Y2ScIn3Se6 (C2/m) / ML-HSE06 / ion-clamped dielectric constant 8.6
monoclinic C13H23BN2(101) surface (P2_1) / ML-r²SCAN / IP 5.21 eV